Estimated by a model fitted to DFT

When Be(0001) on B-ended Ta2B(001) (CuAl2 structure) is calculated with ML-r2SCAN+rVV10 (remark: this method has passed no lab check, and failed one on pairs that react), the work of separation W_sep is 3.9 J/m2.
We ran ML-r2SCAN+rVV10 on monoclinic HfS₃(001) covered by cubic InP(110) and found that its work of separation W_sep is 0.2 J/m2.
We ran ML-r2SCAN+rVV10 on hexagonal GaN(101̄0) covered by orthorhombic ScGe(111) (remark: this method failed a lab check: work of separation) and found that its work of separation W_sep is 1.8 J/m2.
When 6H SiC(0001)B covered by rhombohedral RbSmO₂(0001) is calculated with ML-r2SCAN+rVV10, the work of separation W_sep is 0.8 J/m2.
We ran ML-r2SCAN+rVV10 on trigonal SrZn₂As₂(0001) covered by orthorhombic Ag₅SbS₄(110) and found that its work of separation W_sep is 0.6 J/m2.
When Fm-3m NdSe(100) on Pnnm OsSb2(110) is calculated with ML-r2SCAN+rVV10 (remark: this method failed a lab check: work of separation), the work of separation W_sep is 1.3 J/m2.
We ran ML-r2SCAN+rVV10 on tetragonal CdSnAs₂(110) covered by cubic AlSb(110) and found that its work of separation W_sep is 1.5 J/m2.
When the Ga₂O₃(0001) (corundum type)–Ba(110) interface is calculated with ML-r2SCAN+rVV10 (remark: this method failed a lab check: a work of adhesion's change between two substrates), the work of separation W_sep is 2.2 J/m2.
We ran ML-r2SCAN+rVV10 on the Hf-terminated orthorhombic perovskite-type SrHfO₃(010)–Ce(001) interface (remark: this method failed a lab check: a work of adhesion's change between two substrates) and found that its work of separation W_sep is 1.7 J/m2.
We ran ML-r2SCAN+rVV10 on the FeB-type ZrSi(210)–Al(001) interface (remark: this method has passed no lab check, and failed one on pairs that react) and found that its work of separation W_sep is 2.3 J/m2.
When cubic BaSnO₃(100) covered by monoclinic ZrTe₃(001) is calculated with ML-r2SCAN+rVV10 (remark: this method failed a lab check: work of separation), the work of separation W_sep is 0.5 J/m2.
When monoclinic Nb₂Se₃(101̄) covered by L10 MnPt(110) is calculated with ML-r2SCAN+rVV10, the work of separation W_sep is 1.4 J/m2.
We ran ML-r2SCAN+rVV10 on trigonal BaSb₂O₆(101̄1) covered by cubic LaNi₂(110) (remark: this method failed a lab check: work of separation) and found that its work of separation W_sep is 2.8 J/m2.
When Fm-3m KF(100) on Fm-3m PbSe(110) is calculated with ML-r2SCAN+rVV10, the work of separation W_sep is 0.3 J/m2.
When orthorhombic OsP₂(101) covered by L21 Co₂FeAl(110) is calculated with ML-r2SCAN+rVV10 (remark: this method failed a lab check: work of separation), the work of separation W_sep is 3.3 J/m2.
We ran ML-r2SCAN+rVV10 on C2/m NbAs2(20-1) on P-3m1 Nd2O3(0001) (remark: this method failed a lab check: work of separation) and found that its work of separation W_sep is 1.1 J/m2.
We ran ML-r2SCAN+rVV10 on Fm-3m Au(100) on P42/mnm TiO2(110) (remark: this method failed a lab check: work of separation) and found that its work of separation W_sep is 0.6 J/m2.
When hexagonal Ta₂AlC(0001) covered by cubic Pd₁₃Te₃(111) is calculated with ML-r2SCAN+rVV10, the work of separation W_sep is 4.6 J/m2.
We ran ML-r2SCAN+rVV10 on the rhenium diboride-type ReB₂(101̄0)–Sc(0001) interface (remark: this method has passed no lab check, and failed one on pairs that react) and found that its work of separation W_sep is 5 J/m2.
When monoclinic Pt₃Si(111̄) covered by cubic Co₂MnGa(110) is calculated with ML-r2SCAN+rVV10, the work of separation W_sep is 3.8 J/m2.
When cubic Si(111) covered by cubic KZnF₃(100) is calculated with ML-r2SCAN+rVV10, the work of separation W_sep is 1.1 J/m2.
We ran ML-r2SCAN+rVV10 on rhombohedral ZnTiO₃(0001) covered by cubic MgAu(111) (remark: this method failed a lab check: work of separation) and found that its work of separation W_sep is 1.9 J/m2.
When orthorhombic CaZrO₃(001) covered by cubic Si(100) is calculated with ML-r2SCAN+rVV10, the work of separation W_sep is 1.5 J/m2.
When rhombohedral CaCN₂(011̄2) covered by orthorhombic Pd₂B(010) is calculated with ML-r2SCAN+rVV10 (remark: this method failed a lab check: work of separation), the work of separation W_sep is 0.9 J/m2.
When kagome CoSn(0001) covered by hexagonal TaSi₂(101̄1) is calculated with ML-r2SCAN+rVV10, the work of separation W_sep is 4.1 J/m2.
When tetragonal BaTe₂(100) covered by monoclinic Hf₂Te(001) is calculated with ML-r2SCAN+rVV10 (remark: this method failed a lab check: work of separation), the work of separation W_sep is 1 J/m2.
We ran ML-r2SCAN+rVV10 on hexagonal Nb₅N₆(0001) covered by fcc Pb(100) and found that its work of separation W_sep is 1.6 J/m2.
When tetragonal KGa₃(112) covered by orthorhombic CrB(010) is calculated with ML-r2SCAN+rVV10 (remark: this method failed a lab check: work of separation), the work of separation W_sep is 3 J/m2.
We ran ML-r2SCAN+rVV10 on rhombohedral KSmS₂(0001) covered by TiSi₂(010) (Fddd) (remark: this method failed a lab check: work of separation) and found that its work of separation W_sep is 0.3 J/m2.
We ran ML-r2SCAN+rVV10 on cubic ZrN(100) covered by cubic CoSi(100) and found that its work of separation W_sep is 2.9 J/m2.
We ran ML-r2SCAN+rVV10 on sulvanite-type Cu₃TaTe₄(100) covered by cubic Fe₃O₄(100) (remark: this method failed a lab check: work of separation) and found that its work of separation W_sep is 0.8 J/m2.
We ran ML-r2SCAN+rVV10 on monoclinic BiVO₄(010) covered by orthorhombic IrGe(001) (remark: this method failed a lab check: work of separation) and found that its work of separation W_sep is 1.2 J/m2.